Surrogate-model predictions

{"formula": "I4₁/amd WB(112)/P-62m Pt₂Ge(10-10) junction", "xc": "surrogate r2SCAN+rVV10", "work of separation [J/m²]": 3.61}
{"formula": "Fm-3m Pt(110)/Fm-3m HgF₂(111) junction", "xc": "surrogate r2SCAN+rVV10", "remark": "this method failed a lab check: work of separation", "work of separation [J/m²]": 1.41}
{"formula": "P-3m1 Zr5Te6(10-11) on Im-3m Cs(100)", "xc": "surrogate r2SCAN+rVV10", "work of separation [J/m²]": 0.7}
{"formula": "Pmc2₁ ScAlN₂(010) [wurtzite (10-10)]/F-43m InP(110) junction", "xc": "surrogate r2SCAN+rVV10", "work of separation [J/m²]": 1.18}
{"formula": "Pm-3m AuZn(111) on Fm-3m LuS(100)", "xc": "surrogate r2SCAN+rVV10", "work of separation [J/m²]": 1.84}
{"formula": "Cmcm ZrSi2(010) on I-42d CuBS2(101)", "xc": "surrogate r2SCAN+rVV10", "remark": "this method failed a lab check: work of separation", "work of separation [J/m²]": 2.49}
{"formula": "Cu(001) bonded to Pt-ended PtCoO₂(0001) (delafossite type)", "xc": "surrogate r2SCAN+rVV10", "remark": "this method has passed no lab check, and failed one on pairs that react", "work of separation [J/m²]": 5.06}
{"formula": "P4/mmm CoPt(001)/P6₃/mmc AgCoO₂(10-10) junction", "xc": "surrogate r2SCAN+rVV10", "remark": "this method failed a lab check: work of separation", "work of separation [J/m²]": 2.51}